Estimates from a network trained on simulations for known or invented materials (not simulated directly)

[ML-DFT-r2SCAN] Rb₂GeS₃ (#12), neutral S vacancy, S-rich: E_form = 1.60 eV
[ML-r²SCAN+rVV10] B₄Sb₃As (#215), neutral Sb vacancy, Sb-rich: E_form = 3.88 eV
[ML-DFT-r2SCAN] Sc₈O₅N (#123), neutral O vacancy, O-rich: E_form = 6.06 eV
[ML-DFT-r2SCAN] Ga2F5 (P-1), neutral F vacancy, F-rich: E_form = 4.64 eV